Estimates for ideal, clean interfaces

ML-r²SCAN+rVV10 run on cubic LaRh2(100) with a cubic HfRu(110) overlayer finished: work of interfacial separation = 3.71 J m-2